# Values estimated by a neural network for possibly hypothetical materials

ML-r²SCAN+rVV10 with HSE06 band edges run on single-layer GaSe in contact with NbS2 (remark: this method failed a lab check) finished: electron barrier = 2.46 eV
ML-r²SCAN+rVV10 run on amorphous Sc50Mo33Si17 oxynitride with 12% N (remark: a learned potential made the glass) finished: density = 4.31 g/cm³